Output of a DFT surrogate (not simulated directly):

formula; space group; method; interband ε2 (2 eV)
BaLa₁₂Y₃Ag₇As₃; I4/mcm, tetragonal; ML-DFT (r2SCAN); 12.8
Ta2SnSi; Pmmn; ML-DFT (r2SCAN); 20.0
Sc₆Ag₂NO; Fm3̄m, cubic; ML-DFT (r2SCAN); 15.9
Sr4ZnGa3Hg8; P2/m; ML-DFT (r2SCAN); 17.3